{"compound": "Sc2Ir2O7", "space_group": "Fd-3m", "method": "ML-r²SCAN", "average phonon frequency ⟨ω⟩ [cm⁻¹]": 369}
{"compound": "monoclinic PtP2S6", "space_group": "C2/m, No. 12", "method": "ML-r²SCAN", "average phonon frequency ⟨ω⟩ [cm⁻¹]": 279}
{"compound": "triclinic PdCu4OF10", "space_group": "P1, No. 1", "method": "ML-r²SCAN", "average phonon frequency ⟨ω⟩ [cm⁻¹]": 280}
{"compound": "tetragonal CoFrO2", "space_group": "P4/nmm, No. 129", "method": "ML-r2SCAN+U", "average phonon frequency ⟨ω⟩ [cm⁻¹]": 265}
{"compound": "EuAl3InAsO10", "space_group": "Pmn21", "method": "ML-r²SCAN", "average phonon frequency ⟨ω⟩ [cm⁻¹]": 428}
{"compound": "CsRbReTcO8", "space_group": "P21/m", "method": "ML-r²SCAN", "average phonon frequency ⟨ω⟩ [cm⁻¹]": 349}
{"compound": "monoclinic BiAsO4", "space_group": "P21/m, No. 11", "method": "ML-r²SCAN", "average phonon frequency ⟨ω⟩ [cm⁻¹]": 359}
{"compound": "monoclinic ScZnSr", "space_group": "C2/m, No. 12", "method": "ML-r2SCAN+rVV10", "average phonon frequency ⟨ω⟩ [cm⁻¹]": 124}
{"compound": "Eu2Gd3YTe8", "space_group": "Pnma", "method": "ML-r2SCAN+rVV10", "average phonon frequency ⟨ω⟩ [cm⁻¹]": 95}
{"compound": "cubic Nd7ZrN8", "space_group": "Fm-3m, No. 225", "method": "ML-r²SCAN", "average phonon frequency ⟨ω⟩ [cm⁻¹]": 251}
{"compound": "cubic Ga7BiSb8", "space_group": "F-43m, No. 216", "method": "ML-r²SCAN", "average phonon frequency ⟨ω⟩ [cm⁻¹]": 135}
{"compound": "tetragonal VHfO2", "space_group": "P-4m2, No. 115", "method": "ML-r2SCAN+rVV10", "average phonon frequency ⟨ω⟩ [cm⁻¹]": 319}
{"compound": "rhombohedral IrMgBa3O6", "space_group": "R-3c, No. 167", "method": "ML-r²SCAN", "average phonon frequency ⟨ω⟩ [cm⁻¹]": 272}
{"compound": "rhombohedral Ga2MgSe2S2", "space_group": "R-3m, No. 166", "method": "ML-r2SCAN+rVV10", "average phonon frequency ⟨ω⟩ [cm⁻¹]": 203}
{"compound": "rhombohedral ordered Mg0.8Zn0.2Se", "space_group": "R3m, No. 160", "method": "ML-r²SCAN", "average phonon frequency ⟨ω⟩ [cm⁻¹]": 185}
{"compound": "monoclinic InLaSi2O8", "space_group": "C2/c, No. 15", "method": "ML-r²SCAN", "average phonon frequency ⟨ω⟩ [cm⁻¹]": 437}